# ML estimates for known or invented materials (not simulated directly)

ML-r2SCAN with HSE06 band edges gives an Al-on-O antisite (Al_O) in Al4BaO7 (Pmn21, no. 31) (remark: further charges may be stable) a transition level above valence band (+1/0) of 4.49 eV.
ML-HSE gives a Cr-on-Se antisite (Cr_Se) in CdCr2Se4 (cadmium chromium selenide) (C2/m, no. 12) (remark: further charges may be stable) a transition level above valence band (+1/0) of 0.51 eV.
ML-HSE gives F replacing Se (F_Se) in Ho2OSe2 (P21/c, no. 14) (remark: further charges may be stable; 4f levels left out) a transition level above valence band (+1/0) of 2.95 eV.
ML-r2SCAN with HSE06 band edges gives a Mg-on-C antisite (Mg_C) in Mg2C2O7 (Fd-3m, no. 227) (remark: further charges may be stable) a transition level above valence band (+1/0) of 1.12 eV.
ML-DD-RSH-CAM predicts that Sr replacing Ag (Sr_Ag) in AgLa3O5 (Pbcm, no. 57) (remark: further charges may be stable) has a transition level above valence band (+1/0) of 4.02 eV.
ML-HSE gives Cl replacing O (Cl_O) in C18H32CdN6O8 (C2, no. 5) (remark: further charges may be stable) a transition level above valence band (+1/0) of 3.22 eV.
ML-r2SCAN+rVV10 with HSE06 band edges predicts that Y replacing Se (Y_Se) in Cd4SeS3 (P-43m, no. 215) (remark: further charges may be stable) has a transition level above valence band (+1/0) of 1.69 eV.
ML-HSE gives interstitial H (H_i) in W10Ag6O33 (P-1, no. 2) (remark: further charges may be stable) a transition level above valence band (+1/0) of 2.34 eV.
ML-HSE gives F replacing O (F_O) in Zr7Ba2O16 (R-3, no. 148) (remark: further charges may be stable) a transition level above valence band (+1/0) of 4.98 eV.
ML-DD-RSH-CAM predicts that Cu on O's site in BaZn(BO3)F (P-6) (remark: further charges may be stable) has a transition level above valence band (+1/0) of 4.60 eV.
ML-r2SCAN with HSE06 band edges gives Co replacing H (Co_H) in CsOH·2H2O (Pca21, no. 29) (remark: further charges may be stable) a transition level above valence band (+1/0) of 3.18 eV.
ML-r2SCAN with HSE06 band edges predicts that interstitial S in SrCuRhS3 (P-31m) (remark: further charges may be stable) has a transition level above valence band (+1/0) of 0.42 eV.
ML-r2SCAN+rVV10 with HSE06 band edges predicts that N replacing O (N_O) in K3OAt (Pm-3m, no. 221) (remark: further charges may be stable) has a transition level above valence band (+1/0) of 0.85 eV.
ML-DD-RSH-CAM gives a Pb vacancy (V_Pb) in EuPbF7 (P21, no. 4) (remark: further charges may be stable) a transition level above valence band (+1/0) of 3.06 eV.
ML-DD-RSH-CAM gives interstitial Sb in ZnSb2O4 (P21/c) (remark: further charges may be stable) a transition level above valence band (+1/0) of 2.94 eV.
ML-DD-RSH-CAM predicts that S replacing P (S_P) in InSiP3 (Pnma, no. 62) (remark: further charges may be stable) has a transition level above valence band (+1/0) of 0.41 eV.